Estimates, from a fitted model

For each compound: ML-estimated ion-clamped dielectric constant; ML-estimated formation enthalpy [eV/at.]; ML-estimated E_g [eV]; ML-estimated thermal conductivity [W/(m K)]
Ge3S8V 5.6 -0.55 1.92 2.27
Br3Eu 4.3 -2.03 2.45 1.14
Mg0.4Nb1.6Pb1.83O6.39 5.7 -2.33 3.54 1.06
GaMo2O8Rb 3.2 -2.10 4.03 2.38
ScBr3 3.8 -1.99 3.95 1.70
SrPt2Se3 9 -0.92 1.15 1.53
Al0.6272Ga0.0128In0.13B0.23N 4.4 -1.24 4.46 7.5
Ca0.78Eu1.22CoO4 5.6 -2.70 1.85 4.33
MnSe3Y (Pnma) 10 -1.43 0.83 1.24
F3Hf 2.9 -3.57 2.72 20.3
BiSbI6 7.5 -0.34 1.84 0.396
CrEu2O6 5.3 -2.78 1.87 3.90
F5H2K3 1.8 -2.53 10.36 2.19
Te0.95O0.05 24 -0.06 0.41 1.27
Pb1.83Mg0.26Nb1.74O6.39 5.7 -2.31 3.52 1.12
SrLaInO4 4.1 -2.95 4.35 2.30